Approximate values from a learned model for possibly hypothetical materials.

amorphous Bi57Zr43 oxide was studied in ML-r2SCAN+rVV10 (remark: a learned potential made the glass), where its formation energy per atom equals -2.41 eV/atom.

zinc nickel germanide (ZnNi$_3$Ge$_2$) [P6/mmm] was studied in ML-r²SCAN, where its predicted band gap E$_g$ equals 0.00 eV.

Within ML-r²SCAN, ordered Bi$_2$Te$_{0.5}$SeS$_{4.5}$Mo [P2$_1$] is found to have a predicted band gap E$_g$ of 1.02 eV.

Within ML-r2SCAN+rVV10, amorphous Cr74Al17Sr9 oxide (remark: a learned potential made the glass) is found to have a density ρ of 3.93 g/cm3.

MgSi$_{10}$C$_{10}$ [P3m1] was studied in ML-r²SCAN, where its ΔE$_f$ equals -0.23 eV/atom.

Within ML-r²SCAN, VMo2 [Fd-3m] is found to have a G-modulus of 90 GPa.

Within ML-r2SCAN+U+rVV10, lithium vanadium chloride (LiVCl$_4$) [P$\bar{1}$] is found to have a hole effective mass m$_h$* of 7.6 m_e.

Within ML-r2SCAN+rVV10, Sr$_2$Si (001) [Pnma] grown on Al$_6$Ge$_5$ (10$\bar{1}$1) [R$\bar{3}$c] (remark: this method failed a lab check) is found to have a work of separation of 1.65 J/m^2.

sodium lead hafnium sulfide (Na$_2$Pb$_3$HfS$_6$) [C2/m] was studied in ML-HSE, where its predicted band gap E$_g$ equals 2.08 eV.

Within an ML model of the study of a defect (r2SCAN, against HSE06's band edges), a $\mathrm{Se_{i}}$ center in Cd$_2$GeAs$_4$ [Pnma] (remark: further charges may be stable) is found to have an E$_f$(defect) at E$_F$ = (E$_V$ + E$_C$)/2 for the most favorable chemical potentials of 2.04 eV.

Zr (0001)/GeSe monolayer was studied in ML-r2SCAN+rVV10, where its ideal work of separation (unrelaxed) equals 4.72 J/m^2.

glassy (B$_{0.49}$Al$_{0.45}$Y$_{0.06}$)$_2$O$_3$ was studied in ML-r2SCAN+rVV10 (remark: a learned potential made the glass), where its density ρ equals 2.74 g/cm3.

a GaAs$_{0.5}$Sb$_{0.5}$/Al$_{0.3125}$Ga$_{0.6875}$As$_{0.9375}$Sb$_{0.0625}$ heterostructure, strained to In$_{0.15}$Ga$_{0.85}$As (001) was studied in ML-HSE06 with spin–orbit coupling (remark: this method failed a lab check), where its valence band offset E$_v$(GaAs$_{0.5}$Sb$_{0.5}$) − E$_v$(Al$_{0.3125}$Ga$_{0.6875}$As$_{0.9375}$Sb$_{0.0625}$) equals 0.65 eV.

Within ML-r2SCAN+rVV10, BaRaLaNiTeSe$_3$ [C2/c] is found to have a compression modulus of 45.0 GPa.

Within an ML model of a dielectric-dependent hybrid with spin–orbit coupling, a β-Al$_{0.75}$Ga$_{1.25}$O$_3$/β-Al$_{1.5}$In$_{0.25}$Ga$_{0.25}$O$_3$ heterostructure, strained to β-AlGaO$_3$ ($\bar{2}$01) (remark: this method failed a lab check) is found to have a valence band offset E$_v$(β-Al$_{0.75}$Ga$_{1.25}$O$_3$) − E$_v$(β-Al$_{1.5}$In$_{0.25}$Ga$_{0.25}$O$_3$) of -0.01 eV.

MnSbBr$_4$ [I4$_1$/amd] was studied in ML-r2SCAN+U and HSE06, where its electronic contribution to the dielectric constant equals 5.00.

Within ML-r2SCAN+U, calcium titanium iron oxide (Ca$_4$Ti$_{18}$Fe$_3$O$_{31}$) [C2/m] is found to have a G-modulus of 78 GPa.

K2Co3WCl5O5 [I4/mmm] was studied in ML-r2SCAN+U, where its G-modulus equals 20.6 GPa.

N on S's site in GeS2 [I-42d] (in the growth that favours it most) was studied in ML-r2SCAN with HSE06 band edges (remark: further charges may be stable), where its E$_{form}$ (E$_F$ at midgap) equals 2.34 eV.

Within ML-r²SCAN, melt-quenched amorphous Ga-In-Bi-As (21 at.% In, 16 at.% Bi and 9 at.% As, balance Ga) (remark: a learned potential made the glass) is found to have an ε(0) of 25.4.

Within ML-r2SCAN+rVV10, TiN (100)/Sb$_2$Te$_3$ monolayer is found to have an ideal work of separation (unrelaxed) of 0.70 J/m^2.

Within ML-r2SCAN+rVV10, Ti (0001) on top of Y$_2$O$_3$ (110) (bixbyite type) (remark: this method failed a lab check) is found to have a work of separation of 1.94 J/m^2.

Within ML-RPBE, a (10$\bar{1}$0) slab of titanium gallium sulfide (Ti$_2$GaS) [P6$_3$/mmc] is found to have a ΔE_O (RPBE) of -1.60 eV.

Within ML-r²SCAN, sodium iron chromium oxide (Na$_2$FeCr$_3$O$_8$) [C2/m] is found to have a ΔE$_f$ of -2.14 eV/atom.